formula  theory  valence-band offset (Cu₂ZnSiTe₄ minus Ag₂O) [eV]
Cu₂ZnSiTe₄(103)/Ag₂O(110) heterojunction  ML-r2SCAN+rVV10 with HSE06 band edges  0.6